# Learned estimates of DFT results (not calculations)

Within ML-r2SCAN, orthorhombic Lu$_3$Cu$_4$Ge$_4$ (Immm) is found to have an unscreened plasma frequency of 3.34 eV. Within ML-HSE06+SOC, Al$_{0.625}$Ga$_{0.375}$N/In$_{0.125}$Al$_{0.75}$Ga$_{0.125}$N on a (0001) In$_{0.25}$Al$_{0.75}$N substrate (remark: this method failed a lab check) is found to have an electron barrier from the first layer into the second layer of -0.23 eV. hexagonal WN (P$\bar{6}$m2) was studied in ML-r2SCAN, quasi-harmonic to first order, where its r²SCAN orientation-averaged coefficient of linear thermal expansion at room temperature equals 8.1 ppm/°C. Cu3Au4Zn2 (C2/m) was studied in ML-r2SCAN, where its K$_0$ equals 147 GPa. Within ML-r2SCAN+rVV10, O12H16F2S4Ni (P21/c) is found to have an electron effective mass m* of 32 m_0. orthorhombic Cu$_4$At$_3$Cl (Cmm2) was studied in ML-r2SCAN+rVV10, where its hole effective mass equals 0.79 m_0. Sc2Zr2O7 (C2/m) was studied in ML-r2SCAN, where its hole effective mass equals 2.74 m_0. Cu(111) on BaO-ended BaSnO3(001) (cubic perovskite structure) was studied in ML-r2SCAN+rVV10 with HSE06 band edges, where its Schottky barrier to the conduction band equals -0.07 eV.